Machine-learning estimates for known or invented materials (not calculations)

Task: estimate the ML-r2SCAN result for Sr$_2$LaSiO$_6$ [P1].
Answer: hole effective mass 6.9 m0

Q: What does ML-r2SCAN give for the (023) surface of TaOs$_2$ [Cmcm]?
A: The surface energy is 3.01 J/m².

Task: estimate the ML-r2SCAN result for the (01$\bar{1}$) surface of GaAl$_2$SI$_5$ [P$\bar{1}$].
Answer: surface energy 0.03 J/m²

Task: estimate the ML-r2SCAN+rVV10 with HSE06 band edges result for a film of La$_2$BiO$_2$(101) (I4/mmm) on potassium azide (001) (I4/mcm) (remark: this method failed a lab check).
Answer: barrier height Φ$_{Bn}$ 2.14 eV